# Properties predicted by machine learning (not simulated directly)

Ba2SrGe12O27 (C2) was studied in ML-DFT-r2SCAN, where its energy separation between the two lowest conduction bands equals 1.6 eV. C16H14Cl2Zn2Ti2O2 (P2_1/c) was studied in ML-r2SCAN+rVV10, where its energy separation between the two lowest conduction bands equals 0.0 eV. Ba5P2OSe (Cmc2_1) was studied in ML-r2SCAN+rVV10, where its energy separation between the two lowest conduction bands equals 0.3 eV. Within ML-DFT-r2SCAN, Na2Li2GaAgO4 (Ibam) is found to have an energy separation between the two lowest conduction bands of 2.1 eV. Rb4Zn2SnSi (Amm2) was studied in ML-DFT-r2SCAN, where its energy separation between the two lowest conduction bands equals 0.3 eV. Within ML-r2SCAN+rVV10, RbBeYTe3 (Cmcm) is found to have an energy separation between the two lowest conduction bands of 0.2 eV. ZnCdPtO4 (Imma) was studied in ML-DFT-r2SCAN, where its energy separation between the two lowest conduction bands equals 0.9 eV. Within ML-DFT-r2SCAN, CsGd(NH2)4 (P2_1/m) is found to have an energy separation between the two lowest conduction bands of 0.9 eV. Within ML-DFT-r2SCAN, Ba2SnF8 (C2/m) is found to have an energy separation between the two lowest conduction bands of 3.1 eV. K2Li3GaO4 (P2_1/c) was studied in ML-DFT-r2SCAN, where its energy separation between the two lowest conduction bands equals 1.3 eV. CuFrClF3 (P1) was studied in ML-r2SCAN+rVV10, where its energy separation between the two lowest conduction bands equals 1.1 eV. Within ML-r2SCAN+rVV10, N7H8Cl2O4 (C2) is found to have an energy separation between the two lowest conduction bands of 1.0 eV. C18H16CoN6O2S2 (P-1) was studied in ML-r2SCAN+rVV10, where its energy separation between the two lowest conduction bands equals 0.2 eV. Within ML-r2SCAN+rVV10, Cs2NaSbCl6 (P2_1/c) is found to have an energy separation between the two lowest conduction bands of 0.1 eV. NaHoTiSiO6 (P2_1/c) was studied in ML-DFT-r2SCAN, where its energy separation between the two lowest conduction bands equals 0.0 eV. Within ML-r2SCAN+rVV10, Cs4PbS4 (Cm) is found to have an energy separation between the two lowest conduction bands of 0.4 eV. Within ML-DFT-r2SCAN, HoPtSbO6 (P312) is found to have an energy separation between the two lowest conduction bands of 0.2 eV. Within ML-r2SCAN+rVV10, Cs3K10Ho9Ge4Se25 (Pnma) is found to have an energy separation between the two lowest conduction bands of 0.0 eV. C20H16Cl2Mg4O8Ge (P-1) was studied in ML-r2SCAN+rVV10, where its energy separation between the two lowest conduction bands equals 0.1 eV. Within ML-DFT-r2SCAN, NaBaLaF6 (P3) is found to have an energy separation between the two lowest conduction bands of 0.0 eV. Within ML-DFT-r2SCAN, KPaGeO5 (C2/c) is found to have an energy separation between the two lowest conduction bands of 0.1 eV. Within ML-r2SCAN+rVV10, Pb2HgO2Br2 (C2/m) is found to have an energy separation between the two lowest conduction bands of 0.9 eV. Within ML-r2SCAN+rVV10, CaZn2H10C10O9 (Imm2) is found to have an energy separation between the two lowest conduction bands of 0.1 eV. Within ML-r2SCAN+rVV10, SrMgCdAs2 (P3m1) is found to have an energy separation between the two lowest conduction bands of 0.8 eV.